Within ML-r2SCAN meta-GGA, the (2 1 1) surface plane of Nb3Ge (niobium-germanium) in Pm-3n is found to have a γ_surf of 2.01 J m-2.

Within ML-r2SCAN meta-GGA, the (1 1 1) surface plane of Sr4Sn2O in Pbam is found to have an E_vac − EF of 2.55 eV.

The (0 0 1) surface plane of AgMg2GaSe4 in I-42m was studied in ML-r2SCAN+rVV10, where its γ_surf equals 0.75 J m-2.

MgSn8Pb2 in I4/mmm was studied in ML-DFT (PBEsol), where its formation enthalpy equals 0.06 eV/atom.

Within ML-r2SCAN meta-GGA, Zr4PdZn in I422 is found to have a formation enthalpy of -0.32 eV/atom.

Within ML-r2SCAN meta-GGA, Ag2IrGa in P2/m is found to have a shear modulus μ of 45.7 GPa.

Within ML-r2SCAN meta-GGA, Hf6Al8Fe2NiMo in Amm2 is found to have an estimated band gap of 0.00 eV.

A potassium interstitial (K_i) in KAgO in I4/mmm (growth conditions giving the lowest defect formation energy) was studied in ML-r2SCAN+rVV10 with HSE06 band edges (remark: further charges may be stable), where its ΔHf (EF = E_VBM + Eg/2) equals 1.21 eV.

Within an ML model of a learned potential, glassy 28.2Al2O3·42.3SrO·29.5MgO is found to have a density of 3.50 g/cc.

the Tl(10-10)–1L-HfS2 interface was studied in ML-r2SCAN+rVV10, where its rigid work of separation equals 0.50 J m-2.

the BaF2(111) [Fm-3m]/BN(110) [F-43m] interface was studied in ML-r2SCAN+rVV10 with HSE06 band edges, where its valence band step from the substrate to the film equals -3.35 eV.

Within ML-r2SCAN meta-GGA, Lu15TcO16Se4S8 in Pm is found to have a bulk modulus B of 107 GPa.